# Machine-learning estimates

A (0001) slab of V₂CuC (P6₃/mmc) was studied in ML-DFT (r2SCAN), where its work function Φ equals 4.59 eV.
A (001) slab of Ir₂B (I4/mcm) was studied in ML-RPBE, where its work function Φ equals 5.26 eV.
The (001) surface of SnIrY (Pnma) was studied in ML-DFT (r2SCAN), where its work function Φ equals 3.22 eV.
Within ML-DFT (r2SCAN), a (331) slab of FeCo (Fd3̄m) is found to have a work function Φ of 4.42 eV.
Within ML-DFT (r2SCAN), a (102) slab of LaY₂GeSb (P4/nmm) is found to have a work function Φ of 3.19 eV.
Within ML-DFT (PBEsol), the (110) surface of CaLa8Y7O24 (Ia-3) is found to have a work function Φ of 4.73 eV.
A (110) slab of Sr₂ZnSi₂ (C2/m) was studied in ML-DFT (r2SCAN), where its work function Φ equals 2.60 eV.
Within ML-DFT (r2SCAN), a (111) slab of Ir₂MnBi (Fm3̄m) is found to have a work function Φ of 4.24 eV.
Within ML-DFT (PBEsol), a (101̄) slab of Mn₄Pd₅Pt (C2/m) is found to have a work function Φ of 4.48 eV.
The (001) surface of KCa15Sb8 (P4mm) was studied in ML-r²SCAN+rVV10, where its work function Φ equals 2.19 eV.
A (010) slab of CoIrSi₂ (Pmc2₁) was studied in ML-DFT (r2SCAN), where its work function Φ equals 4.76 eV.
The (102) surface of RhRuGa2 (P4/mmm) was studied in ML-DFT (r2SCAN), where its work function Φ equals 4.80 eV.
A (101̄) slab of V₂TaC₃ (C2/m) was studied in ML-DFT (r2SCAN), where its work function Φ equals 3.93 eV.
Within ML-DFT (r2SCAN), a (0001) slab of TaBeBS₂ (P6₃/mmc) is found to have a work function Φ of 5.69 eV.
Within ML-DFT (r2SCAN), a (100) slab of Li₂CuSn (Fm3̄m) is found to have a work function Φ of 3.32 eV.
Within ML-DFT (PBEsol), a (001) slab of TmAl₂Ge₄W₂ (Cmmm) is found to have a work function Φ of 4.02 eV.
A (201) slab of HoPd₂Si (Pnma) was studied in ML-DFT (r2SCAN), where its work function Φ equals 4.00 eV.
A (100) slab of PdAgAu₂ (Fm3̄m) was studied in ML-DFT (r2SCAN), where its work function Φ equals 4.84 eV.
Within ML-DFT (r2SCAN), a (001) slab of LaAu₂In₂ (I4/mmm) is found to have a work function Φ of 3.88 eV.
A (011) slab of Ca₃Zr₂Sc₃ (Immm) was studied in ML-DFT (r2SCAN), where its work function Φ equals 2.96 eV.
A (021) slab of Pd₂CuAg (R3m) was studied in ML-DFT (r2SCAN), where its work function Φ equals 4.76 eV.
Within ML-DFT (r2SCAN), the (11-21) surface of ScBi2 (P6222) is found to have a work function Φ of 4.07 eV.
A (110) slab of Zr₃Au (Pm3̄m) was studied in ML-DFT (r2SCAN), where its work function Φ equals 3.58 eV.
Within ML-DFT (r2SCAN), a (010) slab of AgPdP (P2₁/c) is found to have a work function Φ of 4.91 eV.